the lanthanum scandate (100)/zinc(0001) interface was studied in ML-r²SCAN+rVV10 (remark: this method failed a lab check), where its work of separation equals 0.87 J/m^2.
Within ML-r²SCAN+rVV10, the yttrium fluoride (001)/copper(111) interface (remark: this method failed a lab check) is found to have a work of separation of 0.59 J/m^2.
Within ML-r²SCAN+rVV10, Ga(010) on B-ended NbB2(0001) (aluminium diboride structure) (remark: this method failed a lab check) is found to have a work of separation of 2.37 J/m^2.
Within ML-r²SCAN+rVV10, the bismuth oxide (010)/bismuth(0001) interface (remark: this method failed a lab check) is found to have a work of separation of 0.30 J/m^2.
Within ML-r²SCAN+rVV10, the yttrium orthoaluminate (100)/iron(110) interface (remark: this method failed a lab check) is found to have a work of separation of 1.74 J/m^2.
W(110) on Ti-ended Ti5Si3(0001) (Mn5Si3 structure) was studied in ML-r²SCAN+rVV10 (remark: this method failed a lab check), where its work of separation equals 4.15 J/m^2.
the molybdenum monoboride (112)/cobalt aluminide (110) interface was studied in ML-r²SCAN+rVV10 (remark: this method failed a lab check), where its work of separation equals 4.03 J/m^2.
the hafnium disilicide (101)/Cu3Au(111) interface was studied in ML-r²SCAN+rVV10 (remark: this method failed a lab check), where its work of separation equals 2.75 J/m^2.
Pb(111) on HfN(110) (rock salt structure) was studied in ML-r²SCAN+rVV10 (remark: this method failed a lab check), where its work of separation equals 1.91 J/m^2.
Within ML-r²SCAN+rVV10, Cu(111) on MgF2(101) (rutile structure) (remark: this method failed a lab check) is found to have a work of separation of 0.49 J/m^2.
Within ML-r²SCAN+rVV10, the strontium fluoride (110)/CuZn(110) interface (remark: this method failed a lab check) is found to have a work of separation of 0.43 J/m^2.
Within ML-r²SCAN+rVV10, the titanium carbide (001)/vanadium(110) interface (remark: this method failed a lab check) is found to have a work of separation of 4.19 J/m^2.
the lanthanum oxyorthosilicate (−101)/Cu3Au(111) interface was studied in ML-r²SCAN+rVV10 (remark: this method failed a lab check), where its work of separation equals 0.89 J/m^2.
Co(0001) on Ti-ended Ti2SnC(0001) (211 MAX structure) was studied in ML-r²SCAN+rVV10 (remark: this method failed a lab check), where its work of separation equals 4.94 J/m^2.
Within ML-r²SCAN+rVV10, Tl(0001) on NaTaO3(001) (orthorhombic perovskite structure) (remark: this method failed a lab check) is found to have a work of separation of 0.42 J/m^2.
the strontium hafnate (001)/lead(001) interface was studied in ML-r²SCAN+rVV10 (remark: this method failed a lab check), where its work of separation equals 0.55 J/m^2.
the B-terminated hafnium diboride (0001)/zinc(0001) interface was studied in ML-r²SCAN+rVV10 (remark: this method failed a lab check), where its work of separation equals 2.44 J/m^2.
Within ML-r²SCAN+rVV10, the barium oxide (110)/silver(111) interface (remark: this method failed a lab check) is found to have a work of separation of 0.83 J/m^2.
the vanadium disilicide (11−21)/vanadium(110) interface was studied in ML-r²SCAN+rVV10 (remark: this method failed a lab check), where its work of separation equals 4.76 J/m^2.
Within ML-r²SCAN+rVV10, Co(0001) on V-ended SrVO3(001) (cubic perovskite structure) (remark: this method failed a lab check) is found to have a work of separation of 1.90 J/m^2.
the yttrium monosilicide (010)/lead(111) interface was studied in ML-r²SCAN+rVV10 (remark: this method failed a lab check), where its work of separation equals 1.34 J/m^2.
the Re-terminated rhenium diboride (0001)/zinc(0001) interface was studied in ML-r²SCAN+rVV10 (remark: this method failed a lab check), where its work of separation equals 3.09 J/m^2.
Within ML-r²SCAN+rVV10, the ditungsten carbide (111)/rhenium(0001) interface (remark: this method failed a lab check) is found to have a work of separation of 4.38 J/m^2.
Within ML-r²SCAN+rVV10, the magnesium fluoride (100)/tungsten(110) interface (remark: this method failed a lab check) is found to have a work of separation of 0.60 J/m^2.